Task: estimate the ML-r2SCAN+rVV10 shifted to the HSE06 gap result for Rb3PaSe4 (Cmmm, no. 65).
Answer: static electronic birefringence 0.227

Task: estimate the ML-r2SCAN+rVV10 shifted to the HSE06 gap result for MnMg2S3 (Pnma, no. 62).
Answer: static electronic birefringence 0.0263

Task: estimate the ML-r2SCAN+U+rVV10 shifted to the HSE06 gap result for TiGe2I4F4 (P-1, no. 2).
Answer: static electronic birefringence 0.48

Task: estimate the ML-r2SCAN shifted to the HSE06 gap result for K3Y(BO3)2 (Pnnm).
Answer: static electronic birefringence 0.0262

Task: estimate the ML-r2SCAN+rVV10 shifted to the HSE06 gap result for C10H9N3O4 (P-1, no. 2).
Answer: static electronic birefringence 0.52

Q: What does ML-r2SCAN shifted to the HSE06 gap give for Na2GeO2S (P-1, no. 2)?
A: The static electronic birefringence is 0.140.

Q: What does ML-r2SCAN+rVV10 shifted to the HSE06 gap give for GeGa2TeSe6 (C2/c, no. 15)?
A: The static electronic birefringence is 0.47.

Q: What does ML-r2SCAN+rVV10 shifted to the HSE06 gap give for Bi3PSe3 (P2_1/m, no. 11)?
A: The static electronic birefringence is 1.06.

Task: estimate the ML-r2SCAN+rVV10 shifted to the HSE06 gap result for CsFrKH3 (P2_1/m, no. 11).
Answer: static electronic birefringence 0.0123

Task: estimate the ML-r2SCAN shifted to the HSE06 gap result for ZrRuO4 (I4_1md, no. 109).
Answer: static electronic birefringence 0.151

Task: estimate the ML-r2SCAN shifted to the HSE06 gap result for AcGaSi2O7 (P3_112, no. 151).
Answer: static electronic birefringence 0.0190

Q: What does ML-r2SCAN+U+rVV10 shifted to the HSE06 gap give for Ti2Br3F (Pmn2_1, no. 31)?
A: The static electronic birefringence is 0.106.

Q: What does ML-r2SCAN shifted to the HSE06 gap give for Sr2Cu(BO3)2 (C2/m)?
A: The static electronic birefringence is 0.200.

Task: estimate the ML-r2SCAN+rVV10 shifted to the HSE06 gap result for Cs2HgGeS4 (I-42m, no. 121).
Answer: static electronic birefringence 0.190

Q: What does ML-r2SCAN shifted to the HSE06 gap give for CsSnHgB3F14 (Cm)?
A: The static electronic birefringence is 0.032.

Task: estimate the ML-r2SCAN+rVV10 shifted to the HSE06 gap result for C8H10BBaO10 (P-1, no. 2).
Answer: static electronic birefringence 0.193

Task: estimate the ML-r2SCAN+rVV10 shifted to the HSE06 gap result for SrP (R-3m, no. 166).
Answer: static electronic birefringence 0.50

Q: What does ML-r2SCAN+rVV10 shifted to the HSE06 gap give for Ba3AlAs3 (Pnma, no. 62)?
A: The static electronic birefringence is 0.099.

Q: What does ML-r2SCAN+U+rVV10 shifted to the HSE06 gap give for Fr3Ti2H9 (P6_3/mmc, no. 194)?
A: The static electronic birefringence is 0.35.

Task: estimate the ML-r2SCAN shifted to the HSE06 gap result for ZnCd(VO4)F (Cm).
Answer: static electronic birefringence 0.070

Task: estimate the ML-r2SCAN+rVV10 shifted to the HSE06 gap result for C9H11ClCuN6 (Pmn2_1, no. 31).
Answer: static electronic birefringence 0.180

Task: estimate the ML-r2SCAN shifted to the HSE06 gap result for Gd7InNb8O32 (C2, no. 5).
Answer: static electronic birefringence 0.073

Q: What does ML-r2SCAN shifted to the HSE06 gap give for Ba2Bi2O2Se3 (C2/m)?
A: The static electronic birefringence is 0.89.

Task: estimate the ML-r2SCAN shifted to the HSE06 gap + spin-orbit coupling result for Ba2PrAsS2 (I4/mmm).
Answer: static electronic birefringence 0.30